Estimated by a model fitted to DFT

Crystal; Method; Remark; Work of separation [J m-2]
cubic CaTe(100) deposited on β-SiB3(100); ML-predicted r²SCAN+rVV10; -; 1.3
CsCl-type PrHg(110) deposited on hexagonal SrPd5(0001); ML-predicted r²SCAN+rVV10; -; 3.5
P6/mmm LaCu2(10-11) on I4/mmm Ba2ZnN2(001); ML-predicted r²SCAN+rVV10; this method failed a lab check: work of separation; 1.2
cubic YMg(100) deposited on cubic CeO2(110); ML-predicted r²SCAN+rVV10; this method failed a lab check: work of separation; 3.3
cubic CsPbBr3(100) deposited on tetragonal Pb2ZrTiO6(110) [perovskite (100)]; ML-predicted r²SCAN+rVV10; -; 1
Rh(111) coating on Mo-terminated SrMoO3(001) (cubic perovskite type); ML-predicted r²SCAN+rVV10; this method has passed no lab check, and failed one on pairs that react; 2.8
cubic YZn(100) deposited on chalcopyrite CuInTe2(110); ML-predicted r²SCAN+rVV10; this method failed a lab check: work of separation; 2.1
tetragonal YSi2(001) deposited on α-Pt2Si(100); ML-predicted r²SCAN+rVV10; -; 2.9
hexagonal Zr(0001) deposited on tetragonal MgSiAs2(110); ML-predicted r²SCAN+rVV10; this method failed a lab check: work of separation; 2.6
orthorhombic P2O5(100) deposited on rhombohedral AlF3(10-14); ML-predicted r²SCAN+rVV10; -; 0.8
cubic NdB6(111) deposited on cubic TiC(100); ML-predicted r²SCAN+rVV10; -; 1.9
P-6m2 ZrTe(10-10) on Pmmn Cu3Al(021); ML-predicted r²SCAN+rVV10; -; 0.9
Zr(0001) on LaGaO3(100) (orthorhombic perovskite structure); ML-predicted r²SCAN+rVV10; this method failed a lab check: a work of adhesion's change between two substrates; 3.2
cubic LaSe(100) deposited on pyrite-type PdSb2(100); ML-predicted r²SCAN+rVV10; -; 1.6
cubic ZnS(100) deposited on zinc-blende ZnTe(100); ML-predicted r²SCAN+rVV10; -; 0.8
P63/mcm Ta5N6(0001) on P-3m1 Ni2In3(10-10); ML-predicted r²SCAN+rVV10; -; 3
C15 HfMo2(110) deposited on rhombohedral ZnSnF6(01-12); ML-predicted r²SCAN+rVV10; this method failed a lab check: work of separation; 2.9
rhombohedral Bi(01-12) deposited on hexagonal Tc(10-11); ML-predicted r²SCAN+rVV10; -; 2.7
Ba(110) coating on Ta-terminated TaN(10−12) (tungsten carbide structure); ML-predicted r²SCAN+rVV10; this method has passed no lab check, and failed one on pairs that react; 1.9
tetragonal W2B(101) deposited on rock-salt HgPo(100); ML-predicted r²SCAN+rVV10; -; 2.3
cubic CeO2(111) deposited on cubic AgCl(100); ML-predicted r²SCAN+rVV10; -; 0.6
rhombohedral MoS2(0001) deposited on tetragonal SrMoO4(101); ML-predicted r²SCAN+rVV10; -; 0.3
P63/mmc Ti(0001) on R-3m SrNiF6(11-20); ML-predicted r²SCAN+rVV10; this method failed a lab check: work of separation; 6.8
tetragonal TiAl(101) deposited on tetragonal Mn2Au(001); ML-predicted r²SCAN+rVV10; -; 3.3
P63/mcm Y5Ge3(0001) on Im-3m V(110); ML-predicted r²SCAN+rVV10; -; 3
cubic TiN(100) deposited on cubic Ba3SnO(100); ML-predicted r²SCAN+rVV10; -; 1
cubic TiRu(110) deposited on SiO2(100) [P4_12_12]; ML-predicted r²SCAN+rVV10; this method failed a lab check: work of separation; 2.8
Mg(0001) coating on TaN-terminated TaN(11−21) (ε-TaN structure); ML-predicted r²SCAN+rVV10; this method has passed no lab check, and failed one on pairs that react; 2.3
I4/mmm Mn2Au(110) on P-3m1 Mg3Sb2(01-11); ML-predicted r²SCAN+rVV10; this method failed a lab check: work of separation; 1.3
orthorhombic Ag2BaSnSe4(010) deposited on monoclinic As2Te3(001); ML-predicted r²SCAN+rVV10; -; 0.3
I4/mmm Pt2Si(112) on P63/mmc Nb2GaC(0001); ML-predicted r²SCAN+rVV10; -; 4.6
fcc Pt(110) deposited on chalcopyrite CuInTe2(110); ML-predicted r²SCAN+rVV10; this method failed a lab check: work of separation; 2.5